Properties predicted by machine learning for known or invented materials (not calculations).

At the ML-r2SCAN + spin-orbit coupling level, Ba2Mn2O4(SeO3)3 (P2_1/c, no. 14) shows a coefficient α of the linear-in-k spin splitting in the conduction band of 0.0000 eV Å.